Estimates for ideal, clean interfaces

- P4/mmm TiAl(101) on P-62m Pt2Ge(10-10): surrogate r2SCAN+rVV10 work of separation per unit area 4.04 J/m^2
- I4/mmm In(001) on Fm-3m Rb2Se(110): surrogate r2SCAN+rVV10 (remark: this method failed a lab check: work of separation) work of separation per unit area 0.56 J/m^2
- hafnium carbide (110) (rock salt structure)/calcium(111) interface: surrogate r2SCAN+rVV10 (remark: this method has passed no lab check, and failed one on pairs that react) interface separation energy 2.98 J/m^2
- fcc platinum(110) covered by cubic Sr3SnO(100): surrogate r2SCAN+rVV10 work of separation per unit area 3.43 J/m^2
- cubic strontium zirconate (100) covered by tetragonal BST50(110) [perovskite (100)]: surrogate r2SCAN+rVV10 work of separation per unit area 3.15 J/m^2
- tetragonal Hf3Te2(001) covered by L12 VIr3(110): surrogate r2SCAN+rVV10 work of separation per unit area 1.89 J/m^2
- monoclinic lanthanum niobate (010) covered by fcc rhodium(111): surrogate r2SCAN+rVV10 (remark: this method failed a lab check: work of separation) work of separation per unit area 1.12 J/m^2
- trigonal aluminum phosphate (10-10) covered by hexagonal chromium aluminum carbide (0001): surrogate r2SCAN+rVV10 (remark: this method failed a lab check: work of separation) work of separation per unit area 0.91 J/m^2
- cubic boron nitride (110) covered by tetragonal copper aluminum disulfide (110): surrogate r2SCAN+rVV10 work of separation per unit area 0.94 J/m^2
- P63/mmc WSe2(0001) on P63/mmc ScAl3C3(10-12): surrogate r2SCAN+rVV10 work of separation per unit area 0.7 J/m^2
- rhodium silicide (110) (FeSi structure)/chromium(110) interface: surrogate r2SCAN+rVV10 (remark: this method has passed no lab check, and failed one on pairs that react) interface separation energy 3.67 J/m^2
- cubic MgRh2O4(100) covered by monoclinic Ir4Si5(001): surrogate r2SCAN+rVV10 (remark: this method failed a lab check: work of separation) work of separation per unit area 4.03 J/m^2
- orthorhombic titanium digermanide (001) covered by hexagonal Pt2Si3(0001): surrogate r2SCAN+rVV10 work of separation per unit area 2.61 J/m^2
- cubic carbon(110) covered by cubic rubidium bromide (110): surrogate r2SCAN+rVV10 work of separation per unit area 0.33 J/m^2
- zinc metatitanate (0001) (ilmenite structure)/niobium(110) interface: surrogate r2SCAN+rVV10 (remark: this method failed a lab check: a work of adhesion's change between two substrates) interface separation energy 1.67 J/m^2
- hexagonal scandium diboride (10-11) covered by orthorhombic ruthenium diboride (110): surrogate r2SCAN+rVV10 work of separation per unit area 3.62 J/m^2